# A fitted model's guesses for materials that may not exist (not calculations)

Calculations on rhombohedral disilver oxide [R-3m] with ML-r²SCAN+rVV10 yield an effective mass of electrons in the (001) plane of 0.57 mₑ. With ML-r²SCAN, we obtain for tetragonal Pr2LuAlI4O4 [P4mm] (calculated at 300 K) a lattice thermal conductivity of 2.84 W/(m K). Calculations on orthorhombic CaYNiAl [Amm2] with ML-r²SCAN yield a reflectance at 633 nm of 59.4 %. With ML-r²SCAN and r²SCAN+rVV10, we obtain for monoclinic Sr8Zn14Ge7P26 [C2/m] a highest LO frequency of the IR-active modes of 414 cm^-1.